Q: What does ML-r²SCAN give for MgI2·8H2O (Cmce)?
A: The mean linear CTE at 300 K is 21.3 ×10⁻⁶ K⁻¹.

Q: What does ML-HSE give for N on O's site in BaLaMgNbO6 (Cc) (remark: further charges may be stable)?
A: The (+1/0) thermodynamic transition level above the valence band edge is 1.77 eV.

Task: estimate the ML-r²SCAN+U result for the (20-1) surface of K3Na3FeCl8 (C2/m) (from the bulk band edges).
Answer: ionization potential (IP) 5.21 eV

Task: estimate the ML-r²SCAN result for In-Ga-Zn-O glass (cation ratio In:Ga:Zn = 41:35:24) (remark: a learned potential made the glass).
Answer: low-frequency dielectric constant 13.9